A fitted model's guesses (not calculations)

| Formula | Symmetry | Method | Remark | Result |
|---|---|---|---|---|
| amorphous Ge29Si18Te53 | - | ML-HSE | a learned potential made the glass | estimated gap without tail states 1.42 eV |
| B2HO2Br3 | C2/c | ML-r2SCAN+rVV10 | - | hole effective mass m_p* 3.8 m_e |